Estimated by a model fitted to DFT

With surrogate r²SCAN+rVV10, we obtain for orthorhombic cobalt digermanide (201) covered by tetragonal titanium hydride (112) a work of separation W_sep of 2.09 J m⁻².
Calculations on loellingite iron diarsenide (010) covered by hexagonal gallium nitride (11-20) with surrogate r²SCAN+rVV10 yield a work of separation W_sep of 1.39 J m⁻².
With surrogate r²SCAN+rVV10, we obtain for fcc copper(100) covered by cubic V3Sn(110) a work of separation W_sep of 3.75 J m⁻².
Calculations on α-V3S(100) covered by tetragonal TaMoN(001) with surrogate r²SCAN+rVV10 yield a work of separation W_sep of 2.39 J m⁻².
With surrogate r²SCAN+rVV10, we obtain for Pm-3m HfIr3(111) on I4/mmm In(110) a work of separation W_sep of 2.98 J m⁻².
With surrogate r²SCAN+rVV10, we obtain for tetragonal CuBSe2(101) covered by fcc cobalt(100) (remark: this method failed a lab check: work of separation) a work of separation W_sep of 2.1 J m⁻².
With surrogate r²SCAN+rVV10, we obtain for C2/m Hf2Te(001) on Fd-3m HfMo2(110) a work of separation W_sep of 2.64 J m⁻².
With surrogate r²SCAN+rVV10, we obtain for Pm-3m ScF3(110) on Pnma SrY2O4(001) a work of separation W_sep of 1.71 J m⁻².
Calculations on orthorhombic SrSn(111) covered by B27-TiB(001) with surrogate r²SCAN+rVV10 yield a work of separation W_sep of 2.28 J m⁻².
Calculations on fcc cobalt(100) covered by tetragonal tungsten disilicide (101) with surrogate r²SCAN+rVV10 yield a work of separation W_sep of 4.06 J m⁻².
Calculations on P-3m1 Nd2O2Se(0001) on Fm-3m MgO(100) with surrogate r²SCAN+rVV10 yield a work of separation W_sep of 0.83 J m⁻².
With surrogate r²SCAN+rVV10, we obtain for orthorhombic barium bromide (001) covered by WC-type zirconium monotelluride (10-11) (remark: this method failed a lab check: work of separation) a work of separation W_sep of 0.75 J m⁻².